Estimates, from a fitted model

For each compound: ML-estimated band gap [eV]; ML-estimated formation enthalpy [eV/atom]; ML-estimated modulus of compression [GPa]; ML-estimated volume per atom [Å³]; ML-estimated thermal conductivity [W/(cm K)]
Na2In2GeO6 = 3.69 -2.0 80 13.8 0.0431
Ta2Tl4S5.83O5.17 = 2.12 -1.2 25 22 0.0092
Ba3Fe2(AsS4)4 = 1.71 -0.8 30 25 0.0121
Cu2AlBSe4 = 2.88 -0.51 90 19.2 0.0215
Tb4ZrTeSe9 = 0.95 -1.7 66 24 0.0083
K0.94Cs0.06AlS2 (potassium cesium aluminum sulfide) = 4.45 -1.6 25 26 0.0178
Ba2LaInS5 (barium lanthanum indium sulfide) = 3.00 -2.0 49 27 0.0088
Zn1.1Al1.08Ga0.72Ge0.1O4 = 5.39 -2.6 180 10.3 0.066
MnC2(ON)2 = 4.59 -0.76 47 13.0 0.0368
Ga0.29Sb1.71Te0.15 = 0.37 -0.10 41 30 0.0112
Cs0.75K0.25TmSiS4 = 3.53 -1.7 27 26 0.0102
Cs2Se0.6S0.4I2Br4 (space group Fm-3m) = 1.83 -1.0 12 38 0.00328
BiSe0.08S0.92Br (space group No. 62) = 1.83 -0.57 27 27 0.0073
Ba3Al4V2NiO15 = 2.92 -3.0 80 14.3 0.0205
Fe1.78Cr0.22O3 = 2.04 -1.8 210 10.1 0.078
SrBi2Te4 (space group I-4) = 0.30 -0.62 35 34 0.0082